Machine-learning estimates, not calculations

ML-predicted r2SCAN meta-GGA gives O migration by the vacancy mechanism in GaAs (F-43m) (zinc-blende, on As's site, paired with a vacancy of As, charge +2) a migration barrier of 2.55 eV. ML-predicted HSE06 hybrid DFT predicts that migration of the Cl_Ge–V_Ge pair in diamond-cubic Ge (Fd-3m, #227) (neutral charge state) has a migration barrier of 1.64 eV. estimated HSE06 hybrid DFT predicts that Fe on Al's site next to N on O's site in α-Al2O3 (R-3c) has a binding energy (positive if they attract) (Fe_Al(-1) + N_O(-1) → Fe_Al–N_O(-2)) of -0.51 eV. estimated HSE06 hybrid DFT predicts that carbon replacing oxygen adjacent to scandium replacing indium in bixbyite In2O3 (Ia-3, #206) (remark: shallow levels aren't counted) has a transition level above valence band (+4/+2) of 2.21 eV. ML-predicted HSE06 hybrid DFT gives potassium in an interstitial position adjacent to interstitial nitrogen in wurtzite GaN (P6_3mc, #186) a binding energy (positive if they attract) (Fermi level at mid-gap) of 0.05 eV. ML-estimated HSE06 hybrid DFT predicts that carbon replacing boron adjacent to potassium in an interstitial position in cubic BAs has a binding energy (positive if they attract) (C_B(+1) + K_i(+1) → C_B–K_i(+2)) of -0.45 eV. surrogate HSE06 hybrid DFT gives Cl on O's site next to Zn on Sn's site in rutile SnO2 (P42/mnm) a binding energy (positive if they attract) (between neutral defects) of 3.67 eV. ML-estimated HSE06 hybrid DFT gives Al on C's site next to interstitial H in 4H-SiC (P63mc) a binding energy (positive if they attract) (Al_C(+1) + H_i(+1) → Al_C–H_i(+2)) of 0.66 eV. surrogate HSE06 hybrid DFT predicts that fluorine in an interstitial position adjacent to lithium in an interstitial position in alpha-quartz SiO2 (P3_221, #154) (remark: shallow levels aren't counted) has a transition level above valence band (0/-2) of 7.61 eV. ML-predicted HSE06 hybrid DFT gives F on O's site next to Ge on Zr's site in HfZrO4 (Pc) (an ordered alloy) (remark: shallow levels aren't counted) a transition level below conduction band (+1/-1) of 1.62 eV. estimated HSE06 hybrid DFT gives calcium replacing lanthanum adjacent to germanium replacing lanthanum in hexagonal La2O3 a binding energy (positive if they attract) (Ca_La(-1) + Ge_La(-1) → Ca_La–Ge_La(-2)) of 0.05 eV. ML-r2SCAN meta-GGA gives interstitial manganese (Mn_i) diffusion in zircon-type HfSiO4 (I4_1/amd, #141) (2+ charge state) a migration barrier of 0.41 eV. ML-estimated HSE06 hybrid DFT gives tantalum replacing zinc adjacent to lithium in an interstitial position in B4 ZnO a binding energy (positive if they attract) (Ta_Zn(+2) + Li_i(+1) → Ta_Zn–Li_i(+3)) of -0.96 eV. ML-estimated HSE06 hybrid DFT gives lithium replacing beryllium adjacent to chromium in an interstitial position in wurtzite BeO (P6_3mc, #186) (remark: shallow levels aren't counted) a transition level above valence band (+2/+1) of 2.56 eV. estimated HSE06 hybrid DFT predicts that fluorine replacing nitrogen adjacent to chlorine in an interstitial position in sinoite (Si2N2O) (remark: shallow levels aren't counted) has a transition level above valence band (+1/-1) of 4.09 eV. ML-HSE06 hybrid DFT gives W on Hf's site next to interstitial O in HfO2 (Pca21) (remark: shallow levels aren't counted) a transition level below conduction band (+2/0) of 4.27 eV. ML-estimated HSE06 hybrid DFT predicts that a tungsten monovacancy adjacent to fluorine in an interstitial position in 2H-WSe2 (P6_3/mmc, #194) (remark: shallow levels aren't counted) has a transition level below conduction band (-1/-2) of 0.46 eV. estimated HSE06 hybrid DFT predicts that lithium replacing calcium adjacent to tellurium replacing fluorine in cubic CaF2 has a binding energy (positive if they attract) (Fermi level at the conduction band's bottom) of 0.53 eV. estimated HSE06 hybrid DFT gives Na on B's site next to interstitial F in BN (F-43m) (remark: shallow levels aren't counted) a transition level above valence band (-1/-2) of 2.92 eV. surrogate r2SCAN meta-GGA gives migration of the C_As–V_As pair in zinc-blende AlAs (F-43m, #216) (2+ charge state) a migration barrier of 2.35 eV. ML-HSE06 hybrid DFT predicts that Cd on Al's site next to Ti on Al's site in wurtzite AlN (P63mc) (remark: shallow levels aren't counted) has a transition level below conduction band (+1/0) of 5.19 eV. ML-predicted r2SCAN meta-GGA predicts that migration of the Sn_Si–V_Si pair in orthorhombic NiSi (Pnma, #62) has a migration barrier of 1.85 eV. ML-estimated HSE06 hybrid DFT gives interstitial Cu next to interstitial H in MgO (Fm-3m) a binding energy (positive if they attract) (Fermi level at the conduction band's bottom) of 0.18 eV. surrogate HSE06 hybrid DFT predicts that interstitial boron (B_i) diffusion in α-quartz GeO2 (P3_121, #152) (1- charge state) has a migration barrier of 2.04 eV. ML-predicted HSE06 hybrid DFT predicts that P on Ce's site next to Zr on Ce's site in ceria (CeO2) (Fm-3m) has a binding energy (positive if they attract) (P_Ce(-1) + Zr_Ce(0) → P_Ce–Zr_Ce(-1)) of 0.32 eV. surrogate HSE06 hybrid DFT gives a substitutional germanium atom adjacent to vanadium in an interstitial position in diamond cubic Si a binding energy (positive if they attract) (Ge_Si(0) + vanadium_i(+2) → Ge_Si–vanadium_i(+2)) of 0.01 eV. ML-estimated HSE06 hybrid DFT predicts that interstitial F next to interstitial N in 2H-MoS2 (P63/mmc) has a binding energy (positive if they attract) (F_i(-1) + N_i(+1) → F_i–N_i(0)) of 1.03 eV. ML-predicted HSE06 hybrid DFT predicts that Mg on Ga's site next to interstitial Cl in zinc-blende GaP (F-43m) (remark: shallow levels aren't counted) has a transition level above valence band (0/-1) of 1.52 eV. ML-HSE06 hybrid DFT predicts that Zr migration by the interstitial mechanism in CdTe (F-43m) (zinc-blende, charge +1) has a migration barrier of 1.34 eV. ML-estimated HSE06 hybrid DFT gives carbon replacing zirconium adjacent to phosphorus replacing oxygen in baddeleyite (ZrO2) (remark: shallow levels aren't counted) a transition level above valence band (-3/-5) of 5.19 eV. ML-estimated r2SCAN meta-GGA gives migration of the Sn_Ga–V_Ga pair in zinc-blende GaSb (F-43m, #216) (neutral charge state) a migration barrier of 1.69 eV. estimated r2SCAN meta-GGA predicts that interstitial titanium (Ti_i) diffusion in zinc-blende InP (F-43m, #216) (1+ charge state) has a migration barrier of 1.27 eV.